Within ML-r2SCAN, quasi-harmonic to first order, orthorhombic TaRu₃ intermetallic in Immm is found to have a r2SCAN-calculated average linear thermal expansivity at T = 300 K of 7 ppm/°C.